GdCo2B2Al [#139] by ML-DFT-r2SCAN => compression modulus 156 GPa
GeS2 [#137], P_S center by ML-r2SCAN+rVV10 with HSE06 band edges (remark: further charges may be stable) => donor level (+/0) above Ev 1.08 eV
Sr8La2Ga16Ag2S35 [R3m], at 300 K by ML-DFT-r2SCAN => κL (isotopically pure) 0.72 W/(m K)
amorphous Sb12Se13S75 by ML-r2SCAN+rVV10 (remark: a learned potential made the glass) => mass density (ρ) 2.90 g/cc